Approximate values from a learned model for real and hypothetical materials (not calculations):

When amorphous Nb0.5Si0.5O1.37Cl0.59 in contact with GaN is calculated with ML-r2SCAN with hybrid band edges (remark: a learned potential made the glass; this method failed a lab check), the conduction-edge offset (barrier for electrons) is 1.39 eV. We ran ML-r2SCAN with hybrid band edges on amorphous Ca0.7Ho0.3O1.15 on monolayer WSe2 (remark: a learned potential made the glass; this method failed a lab check; 4f levels left out) and found that its conduction-edge offset (barrier for electrons) is 2.62 eV.